Crystal & Symmetry & System & Method & Remark & Result \\
\hline
Ca2Ag5Sn3 & Ibam & neutral Ca vacancy, Ca-rich & ML-r2SCAN meta-GGA & - & defect formation energy 2.97 eV \\
La₄IrSe₃ & R3̄m, no. 166 & - & ML-r2SCAN+rVV10 & - & plasma frequency 2.41 eV \\
BaPd₂S₄ & P2₁/m, no. 11 & N substitutional on S & ML-HSE06 hybrid DFT & further charges may be stable & transition level above valence band (0/-1) 1.71 eV \\
orthorhombic InS(010)/tetragonal Cu₂S(101), coincidence cell 2 & - & - & ML-r2SCAN+rVV10 with HSE06 band edges & - & valence offset (film less substrate) -0.56 eV \\